Estimates from a network trained on simulations for known or invented materials (not simulated directly).

We ran ML-r2SCAN on the (0001) surface of SrCO3 [P321] (from the bulk band edges) and found that its ionization potential is 5.48 eV.
When the (110) surface of Ca4Zn2TeSeS4 [Cmc21] (from the bulk band edges) is calculated with ML-r2SCAN, the ionization potential is 5.20 eV.
We ran ML-HSE06 on O5 Sb2 Sn1(010) surface [Pnma] (from the bulk band edges) and found that its ionization potential is 6.09 eV.
We ran ML-r2SCAN+rVV10 on the (010) surface of BaSr2P2S9 [P-1] (from the bulk band edges) and found that its ionization potential is 5.71 eV.
When Mg1 Na6 O4(101̄0) surface [P6₃mc] (from the bulk band edges) is calculated with ML-HSE06, the ionization potential is 3.61 eV.
We ran ML-r2SCAN+rVV10 on Al15 As7 Ga1 P9(211) surface [I4̄2d] (from the bulk band edges) and found that its ionization potential is 5.73 eV.
When Cs1 Rb1 S4 Sm1 Y1(111) surface [Pmma] (from the bulk band edges) is calculated with ML-HSE06 (remark: 4f levels left out), the ionization potential is 4.86 eV.
When Ca4 O12 Sn1 Ti3(110) surface [P4₁22] (from the bulk band edges) is calculated with ML-r2SCAN+rVV10, the ionization potential is 5.98 eV.
When Al1 As7 Ga3 Rb3(111) surface [Pbam] (from the bulk band edges) is calculated with ML-HSE06, the ionization potential is 3.95 eV.
We ran ML-r2SCAN on La2 Mn3 S12 Sb4(1̄31) surface [P1̄] (from the bulk band edges) and found that its ionization potential is 5.03 eV.
When the (010) surface of Sc3InS6 [Fdd2] (from the bulk band edges) is calculated with ML-HSE06, the ionization potential is 6.72 eV.
We ran ML-HSE06 on Br4 Cd1 Rb2(001) surface [Pnma] (from the bulk band edges) and found that its ionization potential is 6.85 eV.
When O4 V1 Y1(101̄4) surface [R3̄] (from the bulk band edges) is calculated with ML-HSE06, the ionization potential is 8.67 eV.
When the (010) surface of Cs2BiSbPt [C2] (from the bulk band edges) is calculated with ML-HSE06, the ionization potential is 2.64 eV.
When the (100) surface of MgCd2BeS4 [Pc] (from the bulk band edges) is calculated with ML-r2SCAN, the ionization potential is 6.58 eV.
We ran ML-r2SCAN on F3 Na1 Sn1(100) surface [Pnma] (from the bulk band edges) and found that its ionization potential is 5.96 eV.
When Ca2 O8 Ti3(111) surface [C2/m] (from the bulk band edges) is calculated with ML-r2SCAN, the ionization potential is 6.82 eV.
We ran ML-HSE06 on O19 Si2 Ti6 Zn3(101̄2) surface [P3₁21] (from the bulk band edges) and found that its ionization potential is 8.71 eV.
We ran ML-HSE06 on Mo1 O4 S1(110) surface [Cmcm] (from the bulk band edges) and found that its ionization potential is 7.17 eV.
When Cu4 Ho4 K2 Se9(001) surface [C2/m] (from the bulk band edges) is calculated with ML-r2SCAN (remark: 4f levels left out), the ionization potential is 4.49 eV.
We ran ML-r2SCAN on Cu2 Hf1 Pb1 Se4(101) surface [I4̄2m] (from the bulk band edges) and found that its ionization potential is 5.05 eV.
When 6H-Ba₃SrTa₂O₉(101̄0) surface (from the bulk band edges) is calculated with ML-r2SCAN, the ionization potential is 4.29 eV.
We ran ML-HSE06 on Cd2 S1 Te1(001) surface [I4̄2d] (from the bulk band edges) and found that its ionization potential is 5.76 eV.
We ran ML-HSE06 on Al2 F4 Se1(100) surface [P2₁] (from the bulk band edges) and found that its ionization potential is 7.87 eV.